Approximate values from a learned model (not calculations).

Within ML-r²SCAN, ScZr4N4 in I4/m is found to have an imaginary part of the interband dielectric function at 0.75 eV of 45.

Within ML-r²SCAN, Ba2CaLaO4 in I-43m is found to have an imaginary part of the interband dielectric function at 0.75 eV of 2.3.

Within ML-r²SCAN, Cu$_2$MoTi$_3$ in Im$\bar{3}$m is found to have an imaginary part of the interband dielectric function at 0.75 eV of 48.

Within ML-r²SCAN, Mg$_{10}$SrLa in Pmmm is found to have an imaginary part of the interband dielectric function at 0.75 eV of 49.

MnTa$_3$ in Pm$\bar{3}$n was studied in ML-r²SCAN, where its imaginary part of the interband dielectric function at 0.75 eV equals 70.

SnPd$_2$Ag$_5$ in Pbam was studied in ML-r²SCAN, where its imaginary part of the interband dielectric function at 0.75 eV equals 56.

Ir$_5$NiCo$_4$ in P2/m was studied in ML-r²SCAN, where its imaginary part of the interband dielectric function at 0.75 eV equals 86.

Within ML-r²SCAN, CaCoZn in Pnma is found to have an imaginary part of the interband dielectric function at 0.75 eV of 38.

In$_4$AgAu$_5$ in P4/mmm was studied in ML-r²SCAN, where its imaginary part of the interband dielectric function at 0.75 eV equals 56.

Within ML-r²SCAN, SbYPtIn in F$\bar{4}$3m is found to have an imaginary part of the interband dielectric function at 0.75 eV of 22.

Within ML-r²SCAN, Ru$_2$Al$_3$PtZr$_3$ in P$\bar{6}$2m is found to have an imaginary part of the interband dielectric function at 0.75 eV of 40.

Within ML-r²SCAN, SnMo$_2$Y$_2$ in Cmmm is found to have an imaginary part of the interband dielectric function at 0.75 eV of 31.

Within ML-r²SCAN, In$_3$Ir$_2$Sr in Cmcm is found to have an imaginary part of the interband dielectric function at 0.75 eV of 45.

V$_8$Cr$_2$Co$_5$GeW$_{12}$ in C2/m was studied in ML-r²SCAN, where its imaginary part of the interband dielectric function at 0.75 eV equals 72.

Within ML-r2SCAN+rVV10, SbS$_2$ in Cmcm is found to have an imaginary part of the interband dielectric function at 0.75 eV of 10.

Within ML-r²SCAN, Fe3Ge35Mo7Pd4 in P4/mmm is found to have an imaginary part of the interband dielectric function at 0.75 eV of 34.

Within ML-r²SCAN, AlIr$_9$Zn$_2$ in I2$_1$3 is found to have an imaginary part of the interband dielectric function at 0.75 eV of 82.

Sc5Ta4Al4V6In6 in P42/mcm was studied in ML-r²SCAN, where its imaginary part of the interband dielectric function at 0.75 eV equals 37.

Within ML-r²SCAN, ZnPd$_7$La$_2$P$_3$ in I$\bar{4}$m2 is found to have an imaginary part of the interband dielectric function at 0.75 eV of 33.

Within ML-r²SCAN, NbRhAl in P63/mmc is found to have an imaginary part of the interband dielectric function at 0.75 eV of 38.

Rh$_3$Ga$_2$TiCa in P4/mbm was studied in ML-r²SCAN, where its imaginary part of the interband dielectric function at 0.75 eV equals 32.

Be6Al7Co2Si3 in Pmmm was studied in ML-r²SCAN, where its imaginary part of the interband dielectric function at 0.75 eV equals 29.

GaIr$_5$Sr$_6$ in Cmmm was studied in ML-r²SCAN, where its imaginary part of the interband dielectric function at 0.75 eV equals 50.

ZnRu$_4$Si$_3$ in P4/mmm was studied in ML-r²SCAN, where its imaginary part of the interband dielectric function at 0.75 eV equals 11.

InZnLa$_4$ in C2/m was studied in ML-r²SCAN, where its imaginary part of the interband dielectric function at 0.75 eV equals 51.

Within ML-r²SCAN, NiMg$_4$Sc$_5$ in P4/mmm is found to have an imaginary part of the interband dielectric function at 0.75 eV of 33.

Ba2Ni4BiSb3 in P-4m2 was studied in ML-r²SCAN, where its imaginary part of the interband dielectric function at 0.75 eV equals 34.

Within ML-r²SCAN, Ta2MnFeRh2Zn2 in P-4m2 is found to have an imaginary part of the interband dielectric function at 0.75 eV of 44.

Within ML-r²SCAN, Ni$_6$Nb$_7$ in Pmmm is found to have an imaginary part of the interband dielectric function at 0.75 eV of 86.

Within ML-r²SCAN, Cr$_8$Zn$_3$Mn$_6$Sc in P4/nmm is found to have an imaginary part of the interband dielectric function at 0.75 eV of 32.

IrGa2Al6 in P-62m was studied in ML-r²SCAN, where its imaginary part of the interband dielectric function at 0.75 eV equals 32.

Pt$_4$Mg$_5$Ge$_6$ in Immm was studied in ML-r²SCAN, where its imaginary part of the interband dielectric function at 0.75 eV equals 36.